Estimates, from a fitted model

# ML-estimated characteristic Debye temperature [K]
Co9Se2 (Pbam) | 350
tetragonal Al₄LaSn₂Ir (P4/mmm, No. 123) | 318
GdLiBi | 201
cubic ZrPt₂Si (Fm3̄m, No. 225) | 241
BaMn2Sn2As2Rh6 | 262
Ca₃Ag₂ | 205
SrLiPd | 204
Ta₂Fe₂N₃ | 444